A fitted model's guesses for known or invented materials

compound & space group & functional & elastic shear modulus [GPa] \\
\hline
Pd6CuBi & P4/mmm & ML-r²SCAN & 34.8 \\